# Approximate values from a learned model for materials that may not exist (not simulated directly)

## lanthanum gallate/Pb0.5Ba0.5TiO3 heterostructure, pseudomorphic on CaTiO3(001)
an ML model of a dielectric-dependent hybrid + SOC results
remark: this method failed a lab check
VBO (LaGaO3 relative to Ba0.5Pb0.5TiO3): -1.32 eV

## Pr7In7Co4IrPt11 (space group Pm)
ML-r²SCAN results
ρ(300 K): 79 μΩ cm